Estimates, from a fitted model

Columns: ML-estimated average volume per atom [Å³]; ML-estimated melting point [kelvin]
Sb2Te2.97S0.03 | 31.9 862
Sr2Ni2InSb | 24.1 1243
Cs3PO4 | 21.6 1201
Nb6Zn3BPH9 | 10.17 1236
Yb3Sc2Al3O12 | 11.33 2367
Ag2Al6Ba7F34 | 14.05 1041
Eu5SiF6O4 | 15.46 1722
TmTaFe11 | 13.29 1658
Nd0.16Gd0.84AlO3 | 10.61 2190
SrNaEuSi3O9 | 13.32 1645
Ti2MnV2H4O12 | 10.96 1053
CaCuPHO5 | 10.82 1287
NbInS2 | 20.5 1391
Pd0.97Rh0.03 | 14.86 1768
CeAl11 | 18.32 1215
K2NaFeF6 | 14.45 1072
Nb5N4 | 11.66 2482
Er0.99Ca0.01FeGe3 | 17.51 1265
NaLi3VN3 | 11.05 1230
NaFe3V3H4O12F2 | 10.82 1150
Fe2Ge | 12.34 1242
Al18H11Cl (P21/c) | 14.47 760
K4Gd2Mg4Se6O27 | 14.68 1244
KTi3Si2As6O25 | 13.66 1213
LiCs2PS4 | 29.4 974
Gd3Ge2Se8I | 26.4 1329
TiS2O8 | 12.07 839
NaNdO2 | 15.16 2110
KScV2BHO9 | 13.01 1212
Sr3NiW3O11 | 12.70 1794
Hf2Co4As4Pt | 14.75 1502
B5H4OF2 | 10.39 405